h-BN monolayer/Tl (10-10) was studied in ML-r2SCAN+rVV10 with HSE06 band edges (remark: this method failed a lab check), where its Schottky barrier Φn equals 2.29 eV. Within ML-r2SCAN+rVV10 with HSE06 band edges, monolayer α-In2Se3 (octahedral In down) on As(0001) (remark: this method failed a lab check) is found to have a Schottky barrier Φn of -0.32 eV. α-In2Se3 monolayer (tetrahedral In down)/Al (110) was studied in ML-r2SCAN+rVV10 with HSE06 band edges (remark: this method failed a lab check), where its Schottky barrier Φn equals 0.15 eV. BiOI monolayer/CoSi2 (111) was studied in ML-r2SCAN+rVV10 with HSE06 band edges (remark: this method failed a lab check), where its Schottky barrier Φn equals 0.06 eV.